# Machine-learning estimates for materials that may not exist

formula  space group  functional  result
PbSb2Nb2O9  Cmc2_1  ML-r2SCAN  ∂Eg/∂p -30 meV/GPa
Li3Ga2In  Pmmn  ML-r2SCAN  lowest bulk plasmon energy 12 eV
CoNi12B5  Immm  ML-r2SCAN  resistivity × MFP, worst axis 21 ×10⁻¹⁶ Ω m²
Tl3Li3Se2S5  P1  ML-r2SCAN+SOC  electronic band gap at the r2SCAN+SOC level 1.1 eV